Compound; Symmetry; Case; Method; Remark; Result
VNbO5; C2/c; neutral O vacancy, O-rich; ML-r2SCAN meta-GGA; -; formation energy 3.67 eV
crystalline Nb3ScN4 on an a-HfO2 substrate, with 4.5 interfacial O atoms per nm²; -; -; ML-r2SCAN meta-GGA; a learned potential made the glass; unrelaxed work of separation 4.65 J/m²